Machine-learning estimates for materials that may not exist:

formula & space group & case & theory & remark & result \\
\hline
a-ZrO2-SiO2-TiO2 (21 mol% SiO2 and 12 mol% TiO2, balance ZrO2) & - & - & ML-r2SCAN+rVV10 & a learned potential made the glass & elastic modulus (E) 119 GPa \\
SmOBr(101) & #129 & - & ML-r2SCAN+rVV10 & 4f levels left out & ionisation energy 6.62 eV \\
ZnSe1−xTex (x = 0.8125)/In0.25Al0.375Ga0.375Sb heterojunction on InP(001) & - & - & ML-HSE06+SOC & this method failed a lab check & VBO (first layer − the second layer) -0.90 eV \\
Ga3AsP2 & #186 & point defect W_{As} & ML-r2SCAN with HSE06 band edges & further charges may be stable & (0/-) CTL above the VBM 0.88 eV \\